Within ML-r2SCAN+rVV10, V-terminated V₃Si (001) with a Sb (0001) overlayer (remark: this method failed a lab check) is found to have a work of separation W_sep of 2.02 J m-2.
Within ML-r2SCAN+rVV10, MgWO₄ (−111) with a Pb (001) overlayer (remark: this method failed a lab check) is found to have a work of separation W_sep of 0.32 J m-2.
Within ML-r2SCAN+rVV10, Nb₂C (01−11) with a CuZn (110) overlayer (remark: this method failed a lab check) is found to have a work of separation W_sep of 3.02 J m-2.
Within ML-r2SCAN+rVV10, BaO-terminated BaSnO₃ (001) with a NiAl (110) overlayer (remark: this method failed a lab check) is found to have a work of separation W_sep of 0.87 J m-2.
Within ML-r2SCAN+rVV10, polar orthorhombic hafnia-type HfO₂ (210) with a CuAu (101) overlayer (remark: this method failed a lab check) is found to have a work of separation W_sep of 1.07 J m-2.
TiO2-terminated BaTiO₃ (001) with a TiAl (101) overlayer was studied in ML-r2SCAN+rVV10 (remark: this method failed a lab check), where its work of separation W_sep equals 2.34 J m-2.
Re(0001) on N-ended Ti3AlN(001) (antiperovskite structure) was studied in ML-r2SCAN+rVV10 (remark: this method failed a lab check), where its work of separation W_sep equals 3.80 J m-2.
Sn-terminated CaSnO₃ (010) with an Au (111) overlayer was studied in ML-r2SCAN+rVV10 (remark: this method failed a lab check), where its work of separation W_sep equals 1.16 J m-2.
Within ML-r2SCAN+rVV10, rutile-type TiO₂ (100) with a Na (110) overlayer (remark: this method failed a lab check) is found to have a work of separation W_sep of 1.05 J m-2.
Within ML-r2SCAN+rVV10, SnO₂ (101) with a W (110) overlayer (remark: this method failed a lab check) is found to have a work of separation W_sep of 3.67 J m-2.
W(110) on TiSi(110) (FeB structure) was studied in ML-r2SCAN+rVV10 (remark: this method failed a lab check), where its work of separation W_sep equals 4.13 J m-2.
W₂C (111) with a Ti (0001) overlayer was studied in ML-r2SCAN+rVV10 (remark: this method failed a lab check), where its work of separation W_sep equals 4.93 J m-2.
Within ML-r2SCAN+rVV10, rutile-type TiO₂ (100) with a Pt (001) overlayer (remark: this method failed a lab check) is found to have a work of separation W_sep of 0.82 J m-2.
Within ML-r2SCAN+rVV10, YVO₄ (100) with a Be (0001) overlayer (remark: this method failed a lab check) is found to have a work of separation W_sep of 0.76 J m-2.
KBr (001) with a Re (0001) overlayer was studied in ML-r2SCAN+rVV10 (remark: this method failed a lab check), where its work of separation W_sep equals 0.47 J m-2.
Within ML-r2SCAN+rVV10, Mo-terminated Mo₂B (001) with a Re (0001) overlayer (remark: this method failed a lab check) is found to have a work of separation W_sep of 5.70 J m-2.
Within ML-r2SCAN+rVV10, HfC (110) with a Ru (0001) overlayer (remark: this method failed a lab check) is found to have a work of separation W_sep of 5.09 J m-2.
TaN-terminated ε-TaN-type TaN (0001) with a Mg (0001) overlayer was studied in ML-r2SCAN+rVV10 (remark: this method failed a lab check), where its work of separation W_sep equals 2.54 J m-2.
O-terminated PtCoO₂ (01−11) with a TiN (001) overlayer was studied in ML-r2SCAN+rVV10 (remark: this method failed a lab check), where its work of separation W_sep equals 2.36 J m-2.
Within ML-r2SCAN+rVV10, Ti-terminated PbTiO₃ (100) with a Zr (0001) overlayer (remark: this method failed a lab check) is found to have a work of separation W_sep of 2.94 J m-2.
CaCO₃ (10−14) with an Al (111) overlayer was studied in ML-r2SCAN+rVV10 (remark: this method failed a lab check), where its work of separation W_sep equals 0.49 J m-2.
Within ML-r2SCAN+rVV10, MgCO₃ (10−14) with a Cd (0001) overlayer (remark: this method failed a lab check) is found to have a work of separation W_sep of 0.34 J m-2.
TiN(001) on Ga-ended Ti2GaC(0001) (211 MAX structure) was studied in ML-r2SCAN+rVV10 (remark: this method failed a lab check), where its work of separation W_sep equals 1.57 J m-2.
Hf-terminated SrHfO₃ (101) with a CoAl (110) overlayer was studied in ML-r2SCAN+rVV10 (remark: this method failed a lab check), where its work of separation W_sep equals 1.58 J m-2.